ML estimates for materials that may not exist.

Calculations on As1 Ce3 Te3 (P21/m, monoclinic) with ML-r²SCAN+rVV10 yield a B0 of 40.7 GPa.